ML-r2SCAN predicts that Y4TcSnN4 in C2/c has a bulk modulus B0 of 136 GPa.
ML-HSE06 gives a-Ge6Si18Se76 (remark: a learned potential made the glass) a predicted E_gap (excl. tail states) of 2.58 eV.
ML-DD-RSH-CAM predicts that the Nb vacancy in Cu3NbSe2S2 in Cmm2 (remark: further charges may be stable) has a (0/-1) level relative to the valence band maximum of 1.26 eV.
ML-r²SCAN+rVV10 with HSE06 band edges gives substitutional Mg on the In site in In4As3P in P-43m (remark: further charges may be stable) a (0/-1) level relative to the valence band maximum of 0.03 eV.
ML-r²SCAN+rVV10 gives an YGa2 (10-11)/LaZn5 (0001) stack (remark: this method failed a lab check) an ideal work of separation (W_sep) of 2.34 J/m².
ML-r²SCAN+rVV10 with HSE06 band edges gives the Au (111)–Ta3N5 (110) interface an n-type barrier height of 0.63 eV.
ML-r2SCAN predicts that Hf2NiPdGe2 in P-4m2 has a formation enthalpy of -0.78 eV atom⁻¹.
ML-r²SCAN+rVV10 gives Bi(0001) on B-ended MoB2(0001) (rhombohedral MoB2 structure) (remark: this method failed a lab check) a separation work of 0.91 J/m².
ML-r²SCAN+U predicts that MnIn2F8 in C2/m has a formation enthalpy of -2.85 eV atom⁻¹.
ML-r2SCAN gives gallosilicate sodalite Na4Ga3Si3O12Cl (remark: without LO-TO splitting) a maximum zone-center phonon frequency (no LO-TO splitting) of 1034 1/cm.
ML-r2SCAN predicts that ZrTiGe2O8 in Cmc21 has a high-frequency dielectric constant ε∞ (r2SCAN) of 4.94.
ML-r2SCAN gives Ba3Sb/amorphous HfO2 (remark: a learned potential made the glass) an unrelaxed Wad of 2.36 J/m².